Estimated by a model fitted to DFT

Calculations on FeRh(111) on Th(100) with estimated r2SCAN+rVV10 yield a work of interfacial separation of 3.59 J m-2.